Machine-learning estimates, not calculations

Calculations on W on Hf's site next to W on Hf's site in monoclinic HfO2 (space group P21/c) with surrogate HSE06 yield an association energy for $\mathrm{W_{Hf}}^{0}$ + $\mathrm{W_{Hf}}^{+1}$ -> ($\mathrm{W_{Hf}}$-$\mathrm{W_{Hf}}$)$^{+1}$ (positive if bound) of 0.27 eV.

Calculations on the Pt–B complex ($\mathrm{Pt_{C}}$–$\mathrm{B_{Si}}$) in 4H-silicon carbide with ML-estimated HSE06 yield an association energy for $\mathrm{B_{Si}}^{-1}$ + $\mathrm{Pt_{C}}^{0}$ -> ($\mathrm{B_{Si}}$-$\mathrm{Pt_{C}}$)$^{-1}$ (positive if bound) of 1.53 eV.